Learned estimates of DFT results (not simulated directly)

Q: What does ML-DFT-r2SCAN give for CsTlSe2 (space group C2/c)?
A: The static permittivity is 10.4.

Q: What does ML-r²SCAN+U, with PBEsol+U's ε∞ give for KHoMo2O8 (space group Pbcn)?
A: The static permittivity is 9.3.

Q: What does ML-r²SCAN and r²SCAN+rVV10 give for NaIn3P2Se2 (space group P-4m2)?
A: The static permittivity is 10.2.

Task: estimate the ML-r²SCAN+U and HSE06 result for AgSnMn2F8 (space group Cmmm).
Answer: static permittivity 8.0

Q: What does ML-r²SCAN and r²SCAN+rVV10 give for Ti2HfO6 (space group C2/m)?
A: The static permittivity is 36.0.

Task: estimate the ML-DFT-r2SCAN result for BaNb2SnBi2O12 (space group P63/mcm).
Answer: static permittivity 21.6

Task: estimate the ML-r²SCAN+rVV10 result for KHg2Cl5 (space group P21/m).
Answer: static permittivity 12.9

Task: estimate the ML-DFT-r2SCAN result for AcBiO3 (space group R3c).
Answer: static permittivity 23.7

Task: estimate the ML-r²SCAN and r²SCAN+rVV10 result for SrHI (space group P4/nmm).
Answer: static permittivity 8.3

Q: What does ML-DFT-r2SCAN give for HfZnIn2SnO8 (space group P3m1)?
A: The static permittivity is 14.8.

Task: estimate the ML-DFT-r2SCAN result for BaSn2P2 (space group P-62m).
Answer: static permittivity 17.7

Q: What does ML-r²SCAN and r²SCAN+rVV10 give for CaAlGaP2 (space group C2)?
A: The static permittivity is 16.5.

Task: estimate the ML-DFT-r2SCAN result for ScClO4 (space group Pnma).
Answer: static permittivity 10.2

Task: estimate the ML-r²SCANh result for CuAlGeSe4 (space group I-4).
Answer: static permittivity 9.3

Task: estimate the ML-r²SCAN+rVV10 result for Na3NbAg3SbTe8 (space group P21).
Answer: static permittivity 12.2

Task: estimate the ML-PBE0 result for Mg2SnGeO6 (space group R-3).
Answer: static permittivity 11.6

Task: estimate the ML-r²SCAN+U, with HSE06's ε∞ result for SrHo2NiO5 (space group Immm).
Answer: static permittivity 26.9

Q: What does ML-DFT-r2SCAN give for C5H12CuIN2S (space group P-1)?
A: The static permittivity is 4.45.

Q: What does ML-r²SCAN+rVV10 and PBEsol+U give for Cd4MnTe5 (space group I-4)?
A: The static permittivity is 10.8.

Task: estimate the ML-r²SCAN and r²SCAN+rVV10 result for CaNa2SnS4 (space group I-42m).
Answer: static permittivity 8.8

Task: estimate the ML-r²SCAN and r²SCAN+rVV10 result for Na3NbO4 (space group P2/c).
Answer: static permittivity 12.3

Q: What does ML-DFT-r2SCAN give for AcBS3 (space group Pna21)?
A: The static permittivity is 12.9.

Task: estimate the ML-DFT-HSE06 result for LaPO4 (space group I41/a).
Answer: static permittivity 13.2

Q: What does ML-r²SCAN and r²SCAN+rVV10 give for Ba2ZrOSe3 (space group Immm)?
A: The static permittivity is 27.5.

Q: What does ML-r²SCANh give for Sr2SiO4 (space group Pnma)?
A: The static permittivity is 8.1.

Task: estimate the ML-r²SCAN and r²SCAN+rVV10 result for C10H11NO2 (space group P-1).
Answer: static permittivity 3.96

Task: estimate the ML-DFT-HSE06 result for KCdPO4 (space group Cmcm).
Answer: static permittivity 9.4

Q: What does ML-r²SCAN and HSE06 give for LiCrSe2 (space group R-3m)?
A: The static permittivity is 16.4.

Task: estimate the ML-r²SCAN+U and HSE06 result for ZnMnSeO6 (space group P312).
Answer: static permittivity 14.0

Task: estimate the ML-DFT-PBEsol result for Dy4PuZr3O15 (space group C2).
Answer: static permittivity 22.7

Q: What does ML-r²SCAN and r²SCAN+rVV10 give for Rb4ZnBi2 (space group R-3m)?
A: The static permittivity is 8.6.

Task: estimate the ML-r²SCAN+U and HSE06 result for Ti11V13O54 (space group P-1).
Answer: static permittivity 34.8